{"formula": "SrLaMgTaO₆", "sg": "Pc", "case": "substitutional zirconium impurity at the lanthanum site", "xc": "ML-r²SCAN with HSE06 band edges", "remark": "further charges may be stable", "trap level E_t − E_v (+/0) [eV]": 4.80}
{"formula": "Cd4SeS3", "sg": "R3m", "case": "In on Cd's site", "xc": "ML-HSE", "remark": "further charges may be stable", "trap level E_t − E_v (+/0) [eV]": 1.70}
{"formula": "BaTaF₇", "sg": "Pa-3", "case": "substitutional molybdenum impurity at the tantalum site", "xc": "ML-DD-RSH-CAM", "remark": "further charges may be stable", "trap level E_t − E_v (+/0) [eV]": 5.28}
{"formula": "yttrium oxychloride", "sg": "P4/nmm", "case": "chlorine-site vacancy", "xc": "ML-r²SCAN with HSE06 band edges", "remark": "further charges may be stable", "trap level E_t − E_v (+/0) [eV]": 5.02}
{"formula": "BaAl₂O(BO₃)₂", "sg": "R32", "case": "substitutional manganese impurity at the boron site", "xc": "ML-r²SCAN with HSE06 band edges", "remark": "further charges may be stable", "trap level E_t − E_v (+/0) [eV]": 1.87}
{"formula": "HgTa₄O₁₁", "sg": "C2/c", "case": "tantalum antisite on the mercury site", "xc": "ML-DD-RSH-CAM", "remark": "further charges may be stable", "trap level E_t − E_v (+/0) [eV]": 4.66}
{"formula": "dysprosium(III) oxide", "sg": "Ia-3", "case": "lithium interstitial defect", "xc": "ML-HSE", "remark": "further charges may be stable; 4f levels left out", "trap level E_t − E_v (+/0) [eV]": 5.02}
{"formula": "Cu₂CdSiTeSe₃", "sg": "Cm", "case": "substitutional magnesium impurity at the copper site", "xc": "ML-DD-RSH-CAM", "remark": "further charges may be stable", "trap level E_t − E_v (+/0) [eV]": 1.68}
{"formula": "antimony tritelluride", "sg": "P-3m1", "case": "tellurium antisite on the antimony site", "xc": "ML-r²SCAN+rVV10 with HSE06 band edges", "remark": "further charges may be stable", "trap level E_t − E_v (+/0) [eV]": 0.35}
{"formula": "Y₃ScO₆", "sg": "Cmc2₁", "case": "substitutional zirconium impurity at the yttrium site", "xc": "ML-DD-RSH-CAM", "remark": "further charges may be stable", "trap level E_t − E_v (+/0) [eV]": 5.77}
{"formula": "LiHoCdP₂", "sg": "P3m1", "case": "lithium-site vacancy", "xc": "ML-r²SCAN with HSE06 band edges", "remark": "further charges may be stable; 4f levels left out", "trap level E_t − E_v (+/0) [eV]": 0.01}
{"formula": "Pd₂Sc₂Se₃", "sg": "R-3m", "case": "palladium antisite on the scandium site", "xc": "ML-HSE", "remark": "further charges may be stable", "trap level E_t − E_v (+/0) [eV]": 0.01}
{"formula": "yttrium tantalate", "sg": "C2/c", "case": "substitutional zirconium impurity at the yttrium site", "xc": "ML-r²SCAN with HSE06 band edges", "remark": "further charges may be stable", "trap level E_t − E_v (+/0) [eV]": 4.84}
{"formula": "ordered Hf₀.₂₅Ti₀.₇₅O₂", "sg": "P1", "case": "interstitial titanium", "xc": "ML-HSE", "remark": "further charges may be stable", "trap level E_t − E_v (+/0) [eV]": 3.89}
{"formula": "Y3Au3Sb4", "sg": "I-43d", "case": "Se on Sb's site", "xc": "ML-HSE", "remark": "further charges may be stable", "trap level E_t − E_v (+/0) [eV]": 0.94}
{"formula": "C₁₂H₁₁N₃O₄", "sg": "P2₁", "case": "interstitial hydrogen", "xc": "ML-r²SCAN with HSE06 band edges", "remark": "further charges may be stable", "trap level E_t − E_v (+/0) [eV]": 1.36}
{"formula": "In₇BN₈", "sg": "Cm", "case": "nitrogen antisite on the indium site", "xc": "ML-r²SCAN with HSE06 band edges", "remark": "further charges may be stable", "trap level E_t − E_v (+/0) [eV]": 1.01}
{"formula": "KY₃In₂Se₆", "sg": "C2/m", "case": "interstitial selenium", "xc": "ML-HSE", "remark": "further charges may be stable", "trap level E_t − E_v (+/0) [eV]": 0.01}
{"formula": "ordered Na₀.₇₅Li₀.₂₅AsH₂Cl₈", "sg": "P1", "case": "hydrogen-site vacancy", "xc": "ML-r²SCAN+rVV10 with HSE06 band edges", "remark": "further charges may be stable", "trap level E_t − E_v (+/0) [eV]": 1.51}
{"formula": "tungsten dibromide dioxide", "sg": "Pmc2₁", "case": "bromine-site vacancy", "xc": "ML-r²SCAN+rVV10 with HSE06 band edges", "remark": "further charges may be stable", "trap level E_t − E_v (+/0) [eV]": 1.77}
{"formula": "Cd₄OS₃", "sg": "Pmn2₁", "case": "substitutional indium impurity at the cadmium site", "xc": "ML-r²SCAN with HSE06 band edges", "remark": "further charges may be stable", "trap level E_t − E_v (+/0) [eV]": 1.76}
{"formula": "C₁₀H₁₂ClNO", "sg": "P-1", "case": "oxygen-site vacancy", "xc": "ML-DD-RSH-CAM", "remark": "further charges may be stable", "trap level E_t − E_v (+/0) [eV]": 1.51}
{"formula": "spinel zinc rhodium oxide", "case": "substitutional tantalum impurity at the zinc site", "xc": "ML-r²SCAN with HSE06 band edges", "remark": "further charges may be stable", "trap level E_t − E_v (+/0) [eV]": 2.56}
{"formula": "lithium orthothioborate", "sg": "Pnma", "case": "substitutional chromium impurity at the lithium site", "xc": "ML-DD-RSH-CAM", "remark": "further charges may be stable", "trap level E_t − E_v (+/0) [eV]": 3.31}
{"formula": "barium hexafluorotitanate", "sg": "R-3m", "case": "substitutional sulfur impurity at the fluorine site", "xc": "ML-HSE", "remark": "further charges may be stable", "trap level E_t − E_v (+/0) [eV]": 3.76}
{"formula": "Na₄CO₄", "sg": "P-1", "case": "substitutional nitrogen impurity at the oxygen site", "xc": "ML-r²SCAN with HSE06 band edges", "remark": "further charges may be stable", "trap level E_t − E_v (+/0) [eV]": 0.70}
{"formula": "Sc₃GaO₆", "sg": "R-3", "case": "substitutional nickel impurity at the scandium site", "xc": "ML-r²SCAN with HSE06 band edges", "remark": "further charges may be stable", "trap level E_t − E_v (+/0) [eV]": 1.52}
{"formula": "RbFe₂VS₄", "sg": "Ama2", "case": "substitutional magnesium impurity at the iron site", "xc": "ML-r²SCAN with HSE06 band edges", "remark": "further charges may be stable", "trap level E_t − E_v (+/0) [eV]": 0.78}
{"formula": "C₁₈H₁₈N₄NiO₆", "sg": "P-1", "case": "nitrogen antisite on the hydrogen site", "xc": "ML-r²SCAN with HSE06 band edges", "remark": "further charges may be stable", "trap level E_t − E_v (+/0) [eV]": 0.55}
{"formula": "Bi₂O₂(SeO₃)", "sg": "Aem2", "case": "hydrogen interstitial defect", "xc": "ML-r²SCAN+rVV10 with HSE06 band edges", "remark": "further charges may be stable", "trap level E_t − E_v (+/0) [eV]": 2.97}
{"formula": "SnO2(N2O4)", "sg": "Pca21", "case": "Sn vacancy", "xc": "ML-HSE", "remark": "further charges may be stable", "trap level E_t − E_v (+/0) [eV]": 0.81}
{"formula": "Cu2CdO4", "sg": "I41/a", "case": "Cu on Cd's site", "xc": "ML-HSE", "remark": "further charges may be stable", "trap level E_t − E_v (+/0) [eV]": 0.44}